| compound | symmetry | theory | plasma frequency [eV] |
|---|---|---|---|
| PuGa₂Co₅Ni₆Ir | Pnnm | ML-r²SCAN | 2.90 |
| SrFeZn | Imma | ML-r²SCAN | 3.02 |